Estimates for ideal, clean interfaces

crystal  functional  remark  result
body-centered cubic K(110)/L12 Ni3Si(110)  ML-r2SCAN+rVV10  -  ideal work of separation (W_sep) 1.2 J m-2
cubic NaCl(100)/tetragonal ZnGa2Se4(100)  ML-r2SCAN+rVV10  -  ideal work of separation (W_sep) 0.2 J m-2
cubic ZrRh3(110)/tetragonal Si3Ge(110) [diamond structure (100)]  ML-r2SCAN+rVV10  this method failed a lab check: work of separation  ideal work of separation (W_sep) 4.4 J m-2
Pm-3m TbHg(111) on Pm-3m Sc3InN(110)  ML-r2SCAN+rVV10  -  ideal work of separation (W_sep) 2.5 J m-2
tetragonal Mo5Ge3(101)/tetragonal Nb5Te4(110)  ML-r2SCAN+rVV10  -  ideal work of separation (W_sep) 1.9 J m-2
V(110)/Si-terminated X1 oxyorthosilicate-type La2SiO5(010) stack  ML-r2SCAN+rVV10  this method failed a lab check: a work of adhesion's change between two substrates  separation work 1.6 J m-2
rhombohedral CuRhO2(01-12)/tetragonal FeGa3(001)  ML-r2SCAN+rVV10  -  ideal work of separation (W_sep) 2.1 J m-2
tetragonal Ta2B(101)/fcc Cu(110)  ML-r2SCAN+rVV10  -  ideal work of separation (W_sep) 4 J m-2